Approximate values: calculated results with some random noise added.

Evaluating the ΔEc (In0.5625Al0.375Ga0.0625As0.625P0.375 relative to In0.875Al0.125As0.25P0.75) for the interface of In0.875Al0.125As0.25P0.75 with In0.5625Al0.375Ga0.0625As0.625P0.375, coherently strained to (001)-oriented InP with approximate HSE06 + spin-orbit coupling gives about -0.01 eV.
Checked the approximate HSE06 migration barrier for 3D percolation for Cr_i diffusion in Sc2O3 (Ia-3, bixbyite, q=+3, unpaired electrons: 3) (remark: r2SCAN's barrier changed by -0.40 eV from the smaller supercell to the larger, so it may not be converged in the cell's size) and got about 2.1 eV.
The approximate HSE06 prediction for the Eb (positive = bound) for neutral pair from neutral constituents of the Si-Si pair (SiGe–SiGe) in quartz-type GeO2 is 0.1 eV.
Method: approximate r2SCAN+rVV10 with HSE06 band edges; property: ΔEv (SiH relative to InSe); structure: a vertical InSe/SiH heterostructure of monolayers (remark: this method failed a lab check: barrier for holes); value: about 1.0 eV.
With exchange and correlation described by approximate HSE06, the Eb (positive = bound) for neutral pair from neutral constituents for the Al-Zr pair (AlSc–ZrSc) in C-type Sc2O3 is about 0.52 eV.
